Predictions of a model fitted to DFT for materials that may not exist (not calculations):

| Formula | Space group | System | Theory | Remark | Result |
|---|---|---|---|---|---|
| Mg7Hg8ZnO16 | C2/m, No. 12 | - | ML-DFT-r2SCAN | - | estimated band gap 2.04 eV |
| glassy Bi–La–Zr–O (29.3 at.% Bi, 8.3 at.% La, 2 at.% Zr and 60.4 at.% O) | - | - | ML-DFT-r2SCAN | a learned potential made the glass | static dielectric constant 23.6 |
| HfO2/Ti3Ir interface | - | - | ML-DFT-r2SCAN | a learned potential made the glass | unrelaxed work of separation 3.78 J/m² |
| Ba2SrUO6 | P21/c | N on O's site | ML-r²SCAN with HSE06 band edges | further charges may be stable | transition level above valence band (+1/0) 1.33 eV |
| MgCd3Te4 | Amm2, No. 38 | Li substituting for Mg | an ML model of the study of a defect (r²SCAN+rVV10, against HSE06's band edges, with one trapped carrier's self-interaction removed) | further charges may be stable | defect's formation energy in mid-gap, under the growth that favours it 0.19 eV |
| SnON | C2/m | - | ML-r²SCAN+rVV10 | - | bulk modulus 20.7 GPa |
| LiPaUO6 | P31m | (11-22) surface, from the bulk band edges | ML-DFT-r2SCAN | - | ionization energy 6.96 eV |
| Sm3NbO7 | C2221, No. 20 | - | ML-DFT-r2SCAN | - | electron effective mass 1.61 electron masses |